1. hexagonal Ti(10-10) deposited on rhombohedral ZnPtF₆(01-12): ML-r²SCAN+rVV10 (remark: this method failed a lab check) work of separation 6.82 J/m²
2. cubic ZnTe(110) on cubic NaH(100): ML-r²SCAN+rVV10 with HSE06 band edges valence offset (film less substrate) 1.25 eV
3. AgCCuHgS₄ (No. 82), oxygen at the carbon position (O_C): ML-r²SCAN with HSE06 band edges (remark: further charges may be stable) transition level above valence band (+1/0) 0.61 eV
4. Cu₂Li (No. 71): ML-r²SCAN plasma frequency 7.50 eV
5. PbSnₓTi₁₋ₓO₃ (x = 0.5)–PbZrₓGe₁₋ₓO₃ (x = 0.5) heterointerface (substrate: KTaO₃(001)): an ML model of a dielectric-dependent hybrid + SOC (remark: this method failed a lab check) electron barrier from the first layer into the second 0.03 eV
6. O₆OsTi₂ (No. 51): ML-r²SCAN estimated band gap 0.08 eV
7. ZnBiAs (P213), (100) surface: ML-r²SCAN adsorption energy of H by r2SCAN 0.17 eV
8. CsTa2O5F (P41212): ML-r²SCAN estimated band gap 4.18 eV